Estimates, from a fitted model

Columns: ML-estimated band gap [eV]; ML-estimated thermal conductivity [W/m·K]; ML-estimated Debye temperature [kelvins]
Sr3P2S8 = 3.49 1.27 275
indium gallium arsenide (In0.9Ga0.1As) = 0.48 8.8 248
HoGa2ClO4 = 4.74 3.94 401
CsEu2Br5 = 3.17 0.72 136
KCrTe2S6 = 1.39 1.09 206
Li1.98K0.02TeWO6 = 4.05 1.50 331
GdFe2S4Cl = 1.00 2.49 259
iron bismuth oxide (FeBi6O10) = 2.08 1.28 238